ML-r2SCAN with HSE06's shift gives a-Hf0.64Nb0.36O0.81N0.91 (remark: a learned potential made the glass; this method failed a lab check) an estimated E_Tauc of 2.9 eV.

ML-r2SCAN with HSE06's shift predicts that a-La2O3–SiO2–MgO (35.1 mol% La2O3, 45.9 mol% SiO2, 18.9 mol% MgO) (remark: a learned potential made the glass; this method failed a lab check) has an estimated E_Tauc of 5.9 eV.

ML-r2SCAN with HSE06's shift gives amorphous Ta67Hf25Sr4Lu4 oxide (remark: a learned potential made the glass; this method failed a lab check) an estimated E_Tauc of 4.8 eV.

ML-r2SCAN with HSE06's shift gives amorphous Ge71Mg29 oxide (remark: a learned potential made the glass; this method failed a lab check) an estimated E_Tauc of 4.2 eV.

ML-r2SCAN with HSE06's shift predicts that a-HfO2–Lu2O3–SiO2 (64.1 mol% HfO2, 28.2 mol% Lu2O3, 7.7 mol% SiO2) (remark: a learned potential made the glass; this method failed a lab check) has an estimated E_Tauc of 5.5 eV.

ML-r2SCAN with HSE06's shift gives a-TiO2–La2O3–Nb2O5 (56.1 mol% TiO2, 23.7 mol% La2O3, 20.1 mol% Nb2O5) (remark: a learned potential made the glass; this method failed a lab check) an estimated E_Tauc of 4.4 eV.

ML-r2SCAN with HSE06's shift gives amorphous aluminum strontium oxynitride (Sr/(Al+Sr) = 0.08, N/(N+O) = 0.41) (remark: a learned potential made the glass; this method failed a lab check) an estimated E_Tauc of 4.2 eV.

ML-r2SCAN with HSE06's shift predicts that amorphous As10Se64S26 (remark: a learned potential made the glass; this method failed a lab check) has an estimated E_Tauc of 1.6 eV.